Values estimated by a neural network for real and hypothetical materials (not simulated directly):

CdRe on amorphous Al2O3 with 7 O/nm² between them by ML-DFT (r2SCAN) (remark: a learned potential made the glass; this method failed a lab check) => gate electrode EWF 5.0 eV